At the ML-r2SCAN+rVV10 level, ordered Zr0.25Ti0.75S2 [#2] shows an isotope-pure κph at T = 300 K, averaged over directions (BTE, r2SCAN) of 4 W/mK.

According to ML-r2SCAN+U, MgMn4O8 [#7] (T = 300 K) has a lattice contribution to thermal conductivity in the isotopically pure limit of 11 W/mK.

According to ML-r2SCAN, ZnSnN2 (zinc tin nitride) [#33] has an isotope-pure κph at T = 300 K, averaged over directions (BTE, r2SCAN) of 53 W/mK.

According to ML-r2SCAN, K2NaLuP2O8 [P21/m] (at 300 K) has a lattice contribution to thermal conductivity in the isotopically pure limit of 1.3 W/mK.

According to ML-r2SCAN, ordered Rb0.75Li0.25GeSbO5 [#2] has an isotope-pure κph at T = 300 K, averaged over directions (BTE, r2SCAN) of 1.7 W/mK.

According to ML-r2SCAN+rVV10, MgCd2Se2O [#9] (T = 300 K) has a lattice contribution to thermal conductivity in the isotopically pure limit of 3.0 W/mK.

According to ML-r2SCAN+rVV10, Tl4NpSe4 [#12] (temperature: 300) has an isotope-pure κph at T = 300 K, averaged over directions (BTE, r2SCAN) of 0.6 W/mK.

At the ML-r2SCAN level, SrZnOS [Cmcm] (at 300 K) shows a lattice contribution to thermal conductivity in the isotopically pure limit of 3 W/mK.

According to ML-r2SCAN+U, RhTiF4 [Pbcn] (at 300 K) has a lattice contribution to thermal conductivity in the isotopically pure limit of 5 W/mK.

At the ML-r2SCAN level, Ca3Sc4O9 [#10] shows an isotope-pure κph at T = 300 K, averaged over directions (BTE, r2SCAN) of 5 W/mK.

At the ML-r2SCAN+rVV10 level, Tl2S3 (thallium(III) sulfide) [#70] (T = 300 K) shows a lattice contribution to thermal conductivity in the isotopically pure limit of 0.5 W/mK.

At the ML-r2SCAN level, MgZnBeO3 [#86] (T = 300 K) shows a lattice contribution to thermal conductivity in the isotopically pure limit of 13 W/mK.

According to ML-r2SCAN, LaCrO4(OH) [#14] (T = 300 K) has a lattice contribution to thermal conductivity in the isotopically pure limit of 1.8 W/mK.

According to ML-r2SCAN+U, YCoF5 [#15] (T = 300 K) has a lattice contribution to thermal conductivity in the isotopically pure limit of 2.9 W/mK.

At the ML-r2SCAN level, Ce2Te3 (cerium(III) telluride) [#70] (temperature: 300) shows an isotope-pure κph at T = 300 K, averaged over directions (BTE, r2SCAN) of 2.2 W/mK.

At the ML-r2SCAN+rVV10 level, Ca15Ga8As2P18 [#1] (T = 300 K) shows a lattice contribution to thermal conductivity in the isotopically pure limit of 2.5 W/mK.

At the ML-r2SCAN level, Mg2Al3TiS8 [#166] (T = 300 K) shows a lattice contribution to thermal conductivity in the isotopically pure limit of 8 W/mK.

According to ML-r2SCAN+rVV10, CuCr2S3Br [#166] (T = 300 K) has a lattice contribution to thermal conductivity in the isotopically pure limit of 7 W/mK.

At the ML-r2SCAN level, Gd(SeO3)Cl [#62] (T = 300 K) shows a lattice contribution to thermal conductivity in the isotopically pure limit of 1.6 W/mK.

According to ML-r2SCAN, ordered ZnSe0.5S0.5 [#160] (T = 300 K) has a lattice contribution to thermal conductivity in the isotopically pure limit of 18 W/mK.

According to ML-r2SCAN, Ba2CdSi2O7 [#15] (T = 300 K) has a lattice contribution to thermal conductivity in the isotopically pure limit of 2.3 W/mK.

At the ML-r2SCAN+U+rVV10 level, LaY3Ti4Fe11Mo6O44 [#141] (T = 300 K) shows a lattice contribution to thermal conductivity in the isotopically pure limit of 3 W/mK.

According to ML-r2SCAN+rVV10, Ge6Nb8Mo3As6Te6Se2S14 [#143] (temperature: 300) has an isotope-pure κph at T = 300 K, averaged over directions (BTE, r2SCAN) of 23 W/mK.

According to ML-r2SCAN, CdSb2O6 [#162] (temperature: 300) has an isotope-pure κph at T = 300 K, averaged over directions (BTE, r2SCAN) of 10 W/mK.